Provenance: each value below was estimated by a machine-learned model emulating the named method, and none was calculated or measured. Some random noise has been added.

Result for the aluminum-vacancy pair (Al_i–v_Ca) in cubic CaF2, ML-estimated hybrid DFT (HSE06) level, binding energy (positive if they attract) (between neutral defects): about 11.80 eV.
In this work, the pairing energy for neutral defects (positive if bound) for the tantalum–sulfur complex (Taᵢ–Sᵢ) in diamond-cubic germanium (Fd-3m) at the ML-estimated hybrid DFT (HSE06) level is 1.0 eV.
Evaluating the bulk-to-interface segregation energy for the W interstitial sitting between the V$_3$Ir film and the Si(100) surface (remark: an idealized interface) with ML-estimated DFT (r2SCAN) gives about -2.9 eV.
In the ML-estimated hybrid DFT (HSE06) description of a vacancy of Mo next to N on S's site in 2H-MoS2 (P63/mmc), the pairing energy (neutral pair from neutral constituents, energy released on pairing) is 0.4 eV.
The short answer is that the ML-estimated hybrid DFT (HSE06) binding energy E_b (positive means attraction) for neutral pair from neutral constituents for a C-on-Te substitution next to the W interstitial in zinc blende ZnTe is 3.3 eV.
Applied to the vanadium interstitial at the plane of contact between Ta$_3$Sn and Si(111) (remark: an idealized interface), ML-estimated DFT (r2SCAN) gives the interface segregation energy (referenced to the dopant inside the semiconductor, negative if the best interface site attracts it) as -2.58 eV.
For Cu on C's site next to Ti on C's site in C (Fd-3m), we find the ML-estimated hybrid DFT (HSE06) complex binding energy (energy released on pairing) for neutral defects to be 1.9 eV.
The ML-estimated hybrid DFT (HSE06) prediction for the neutral complex binding energy of W substituting for Mo next to an added Ni atom on top of the layer in ML MoSe$_2$ is 1.39 eV.
Applied to Hf on Ga's site next to interstitial B in zinc-blende GaP (F-43m), ML-estimated hybrid DFT (HSE06) gives the binding energy of the complex (> 0 is attractive) for neutral pair from neutral constituents as about 1.0 eV.
Based on ML-estimated DFT (r2SCAN), the segregation energy (energy change on moving the dopant from inside the semiconductor to its most stable interface site) for Ga on the Si sublattice in the interfacial region of Sn/Si(100) (remark: an idealized interface) is estimated at -0.7 eV.
At the ML-estimated DFT (r2SCAN) level, the relaxed separation work (lower of the values for leaving the impurity on the film or on the substrate) for B-terminated Mo$_2$B(001) (CuAl2 structure) covered first with 5.4 atoms/nm² of Cl and then with In(101) (remark: not checked against measurements) is about 0.79 J m⁻².
